Properties predicted by machine learning for possibly hypothetical materials (not simulated directly)

[ML-r2SCAN with HSE06 band edges] MgPd on β-Ga2O3(-201) (remark: this method failed a lab check): ΦBn = -0.09 eV
[ML-HSE06 + SOC] AlSb0.6875As0.3125/In0.5Al0.0625Ga0.4375As interface (substrate: InP(001)) (remark: this method failed a lab check): Ec(In0.5Al0.0625Ga0.4375As) - Ec(AlAs0.3125Sb0.6875) = -0.81 eV
[ML-r2SCAN+rVV10] amorphous Mo95Pb5 oxide (remark: a learned potential made the glass): Young's modulus = 39.5 GPa
[ML-DD-RSH-CAM] BeCdSn2As4 in I-4, point defect Zn_Cd (remark: further charges may be stable): charge-state transition level (0/-) referenced to the VBM = 1.20 eV
[ML-DFT (r2SCAN)] Zr8Ga3Tc9 in Pmc21: shear modulus = 69 GPa
[ML-r2SCAN+D3] a-Te-Si-Se-As (29 at.% Si, 8 at.% Se and 3 at.% As, balance Te) (remark: a learned potential made the glass): formation energy per atom (ΔEf) = -0.02 eV per atom
[ML-DFT (r2SCAN)] YZnFe2Ni2 in C2: estimated Eg = 0.00 eV
[ML-r2SCAN+rVV10] a-Se-As-Sb (33 at.% As and 23 at.% Sb, balance Se) (remark: a learned potential made the glass): volumetric mass density = 4.97 g/cm^3
[ML-HSE06 + SOC] Mg0.25Zn0.75Se/GaP0.3125As0.6875 interface (substrate: Si(001)) (remark: this method failed a lab check): Ev(Zn0.75Mg0.25Se) - Ev(GaAs0.6875P0.3125) = -0.94 eV
[ML-r2SCAN+U] CaCrGaO5 in P-1, point defect V_O⁰, O-rich: formation energy = 2.18 eV
[ML-HSE06+D3] ZnCd4N5 in I-4: estimated Eg = 0.00 eV
[ML-r2SCAN+U] Fe2Ni4SnRhO12 in Cm: ωp = 0.89 eV